These notes report only estimates from a machine-learned model of what the named methods would give, not calculations or measurements. Some random noise has been added.

The ML-estimated r²SCAN+rVV10 value of the interfacial work of separation (both surfaces relaxed, impurity retained by the one that binds it more strongly) for gold(111) deposited over a sheet density of 2.6e14 nitrogen atoms per cm² on X2 oxyorthosilicate-structured yttrium orthosilicate (1̄11) (remark: this method failed a lab check: a work of adhesion's change between two substrates) is about 0.9 J/m².
Based on ML-estimated DFT-HSE06, the pairing energy for neutral pair from neutral constituents (positive = bound) for the Mg–Sr complex (Mg_Si–Sr_Si) in silicon-I is estimated at 2.47 eV.
For the complex formed when an interstitial tungsten atom joins a vacant site bordered by three Ga in substitutional positions in Ge (germanium), ML-estimated DFT-HSE06 gives the sequential binding energy (energy with which the preformed neutral cluster holds one further neutral interstitial) as about 2.7 eV.
In the ML-estimated DFT-HSE06 description of the P–Mn complex (P_{C}–Mn_{i}) in 3C-SiC (F-43m, cubic), the pair binding energy (energy released on pairing) for neutral pair from neutral constituents is about 1.14 eV.
Modelling a pair made of a barium substitutional and a gallium substitutional in Si-I with ML-estimated DFT-HSE06, one finds that the association energy (neutral defects, positive if bound) is about 1.1 eV.
If ML-estimated DFT-HSE06 is used for the vacancy–Zn complex (V_Ti–Znᵢ) in rutile TiO₂, the resulting association energy (neutral defects, positive if bound) is 6.7 eV.
As for the platinum interstitial at the interface of rhenium on silicon(111) (remark: an idealized interface), the segregation energy (minimum dopant energy over interface sites minus its energy within the semiconductor) with ML-estimated DFT-r2SCAN comes out at -3.4 eV.
The ML-estimated DFT-r2SCAN result for the relaxed separation energy per unit area of an overlayer of chromium(110) on Sn-terminated 211 MAX-structured zirconium tin carbide (0001) with 12.2 oxygen atoms per square nanometre at the buried interface (remark: not checked against measurements) is about 0.6 J/m².
Note on the titanium interstitial at the germanium(100) face beneath a layer of Er₃Si₅ (remark: an idealized interface): segregation energy per atom (most stable interface position minus a position inside the semiconductor) with ML-estimated DFT-r2SCAN is -2.7 eV.
Within the ML-estimated r²SCAN+rVV10 approximation, the relaxed adhesion energy (work per area to split the interface, minimized over which surface keeps the impurity) for the titanium nitride (001)/tantalum nitride (101̄1) (ε-TaN type) boundary decorated with 6.0 atoms of oxygen per square nanometre (remark: this method has passed no lab check, and failed one on pairs that react) takes the value 0.7 J/m².
As for one carbon atom in an interstitial position attached to a vacant site bordered by three C in substitutional positions in diamond cubic Si (Fd-3m) (remark: all defects neutral), the interstitial trapping energy with ML-estimated DFT-HSE06 comes out at 2.9 eV.
Entry for the carbon–scandium complex (C<sub>Ge</sub>–Sc<sub>Ge</sub>) in zinc-blende SiGe (ordered alloy structure): ML-estimated DFT-HSE06 pair binding energy for neutral defects (energy cost of separating the pair) = about 0.5 eV.
Within the ML-estimated DFT-r2SCAN approximation, the relaxed adhesion energy (work per area to split the interface, minimized over which surface keeps the impurity) for the silver(111)/W5Si3-structured pentamolybdenum trisilicide (101) interface with oxygen at 3.8 atoms per nm² (remark: not checked against measurements) takes the value 1.4 J/m².
